Estimated by a model fitted to DFT

surrogate hybrid DFT (HSE06) predicts that a vacancy of C next to interstitial Co in 4H-SiC (space group P63mc) (remark: shallow levels aren't counted) has an E(2+/+) - E_VBM of 0.79 eV. estimated hybrid DFT (HSE06) predicts that Ru interstitial migration in OZn (space group P63mc, No. 186) (wurtzite, q = +2) has a migration barrier of 1.4 eV. ML-predicted hybrid DFT (HSE06) predicts that a substitutional C impurity at the Sr site next to a substitutional Cu impurity at the Sr site (CSr–CuSr) in antiferrodistortive O3SrTi (remark: shallow levels aren't counted) has an E(−/3−) - E_VBM of 3.24 eV. surrogate hybrid DFT (HSE06) gives a substitutional B impurity at the Hf site next to a substitutional F impurity at the O site (BHf–FO) in o-HfO2 (space group Pca21, No. 29) a binding energy E_b ((B_Hf-F_O)^+ formed from B_Hf^0 + F_O^+, positive means attraction) of 0.63 eV.